Estimates, from a fitted model

For each compound: ML-estimated band-gap energy [electronvolts]; ML-estimated bulk modulus [GPa]; ML-estimated maximum zone-centre phonon frequency [cm-1]
tin lead selenide Sn0.18Pb0.82Se 0.05 52 50.8
Y12B2Br3Cl9O15 5.67 74 977
yttrium chromium tungsten oxide YCr0.9W0.1O4 1.47 146 875
Ba2NiW0.98S0.02O6 3.21 147 835
WS1.96O0.04 2.09 56 475
Cu1.85Zn0.6204Mg0.0396Cd0.44GeS4.1 2.04 80 405
potassium beryllium phosphide KBeP 2.03 40.2 664
Ho3CuGeSe7 1.82 64 268
DyV2SbO8 (I4_1/amd) 2.19 118 933
GdBiMo0.4W1.6O9 3.20 93 949
CaIrO0.75S2.25 0.91 84 553
CuBiBrO2 1.65 48.6 614
KHgP0.04As0.96 0.17 30.6 221
La0.85Ti1.15O2.28N0.66 1.46 159 774
zirconium titanium sulfide Zr0.82Ti0.18S3 1.68 44.8 549
La3B3SeO12 4.88 117 1295
Ba0.6Sr0.4CoSO 1.34 63 592
Ta2.44Ag1.56BTe8 0.33 34.5 491
H3Bi1.85Sb0.15Br9 2.66 12.9 1188
Cd0.8Co0.2Mn2O4 1.82 160 690
Cd2GeTe4 0.96 30.3 224
PtH6P2O10 3.20 34.4 2861
Mg3Ag2Sb2Se7 1.37 47.0 261
strontium oxide Sr4O7 4.40 88 810